Li2Se(111) (Fm-3m) covered by Sb(0001) (R-3m), lattice match 2; ML-r2SCAN+rVV10 with HSE06 band edges (remark: this method failed a lab check); E_c − E_F at the interface 2.81 eV
a-As33Sb8Sn7Te52; ML-r2SCAN+rVV10 (remark: a learned potential made the glass); elastic modulus (E) 21.6 GPa